# A fitted model's guesses (not calculations)

* LaGe on top of InAlP2(001): ML-r2SCAN with HSE06 band edges (remark: this method failed a lab check) electron barrier 0.79 eV
* monoclinic Hg5H6C5N6O4 (P21/c, No. 14): ML-r2SCAN meta-GGA static dielectric constant 8.0
* Rh(111) deposited on Ni2Si(210) (Co2Si structure): ML-r2SCAN+rVV10 (remark: this method failed a lab check) work of separation 4.50 J/m²
* CdSn2Se3 (P21/m): ML-r2SCAN+rVV10 predicted band gap 0.54 eV
* (112)-oriented orthorhombic Nb3TiB4 surface (Pmm2, No. 25): ML-r2SCAN meta-GGA surface energy 3.28 J/m²
* CuPd(110) deposited on BaF2(111) (fluorite structure): ML-r2SCAN+rVV10 (remark: this method failed a lab check) work of separation 0.60 J/m²
* In2O3-SnO2-SiO2 glass (molar ratio 47.1:44.1:8.8): ML-r2SCAN+rVV10 (remark: a learned potential made the glass) Young's modulus 110 GPa
* amorphous P0.7Hf0.3O2.35/single-layer WSe2 gate stack: ML-r2SCAN with hybrid band edges (remark: a learned potential made the glass; this method failed a lab check) electron barrier 1.96 eV
* (100)-oriented triclinic NaGeAsO5 surface (P-1, No. 2), from the bulk band edges: ML-HSE06 hybrid DFT ionization energy 9.15 eV
* amorphous Ge0.6Y0.4O1.8/GaN gate stack: ML-r2SCAN with hybrid band edges (remark: a learned potential made the glass; this method failed a lab check) electron barrier 1.26 eV
* orthorhombic CuRb2Sb (Cmcm, No. 63), Cu vacancy (V_Cu) diffusion, ion charge: 1, path: the easiest: ML-HSE06 on a learned potential's paths migration barrier 1.08 eV
* Pm-3m FeNi3(110) on F-43m YPtP(110): ML-r2SCAN+rVV10 with HSE06 band edges (remark: this method failed a lab check) electron barrier 0.58 eV